Machine-learning estimates, not calculations

Calculations on a defect pair of a substitutional magnesium impurity at the molybdenum site and a sulfur vacancy in 2H-MoS2 with ML-HSE06 yield a binding energy (positive if they attract) (between neutral defects) of 1.57 eV.